Estimated by a model fitted to DFT

ML-estimated HSE06 run on rutile (TiO2), Ga_Ti substitution next to zinc in place of one titanium atom finished: binding energy, neutral complex from neutral partners = 0.49 eV
surrogate r2SCAN run on ZrO2 in P42/nmc, As migration by the vacancy mechanism, tetragonal, on O's site, paired with a vacancy of O, charge -1 finished: activation energy for migration = 2.99 eV